Estimated by a model fitted to DFT

Calculations on P_{O}-Ti_{Al} in alpha-Al2O3 (space group R-3c) with estimated HSE06 (remark: shallow levels aren't counted) yield a transition level above valence band (+6/+5) of 0.28 eV.
With estimated HSE06, we obtain for Cd on Hf's site next to F on O's site in monoclinic HfO2 (space group P21/c) a binding energy (positive if they attract) (Cd_Hf(-2) + F_O(+1) → Cd_Hf–F_O(-1)) of 0.99 eV.
Calculations on Be_{Y}-Fe_{Y} in cubic Y2O3 (space group Ia-3) with estimated HSE06 yield a binding energy (positive if they attract) (between neutral defects) of 0.73 eV.
With ML-estimated r2SCAN, we obtain for gallium diffusing interstitially in diamond-cubic Si (3+ charge state) a migration barrier of 1 eV.
With surrogate HSE06, we obtain for Si_{Ga}-Mn_{i} in hexagonal GaN a binding energy (positive if they attract) (Si_Ga(+1) + Mn_i(+1) → Si_Ga–Mn_i(+2)) of -0.34 eV.
Calculations on Sn migration by the interstitial mechanism in In2O3 (space group Ia-3) (bixbyite, charge +2) with estimated r2SCAN yield a migration barrier of 1.41 eV.
Calculations on Mg_{Si}-Sn_{Si} in 4H-SiC with estimated HSE06 yield a binding energy (positive if they attract) (Mg_Si(+1) + Sn_Si(0) → Mg_Si–Sn_Si(+1)) of -0.04 eV.
Calculations on Hf on Si's site next to interstitial vanadium (V, which isn't a vacancy) in alpha-quartz SiO2 (space group P3221) with estimated HSE06 yield a binding energy (positive if they attract) (Hf_Si(0) + vanadium_i(+2) → Hf_Si–vanadium_i(+2)) of 0.23 eV.
Calculations on Al_{Ga}-Fe_{i} in cubic GaAs with ML-predicted HSE06 (remark: shallow levels aren't counted) yield a transition level above valence band (+1/0) of 0.74 eV.
With surrogate HSE06, we obtain for Al_{Zr}-Ni_{i} in monoclinic ZrO2 (remark: shallow levels aren't counted) a transition level below conduction band (+1/0) of 2.77 eV.
Calculations on Mn migration by the interstitial mechanism in GeO2 (space group P3121) (α-quartz, charge +3) with ML-estimated HSE06 yield a migration barrier of 0.36 eV.
With surrogate HSE06, we obtain for Mg_{Hf}-Ti_{Zr} in ordered Hf0.5Zr0.5O2 (space group Pc) (ordered mixed crystal) (remark: shallow levels aren't counted) a transition level above valence band (-3/-4) of 5.47 eV.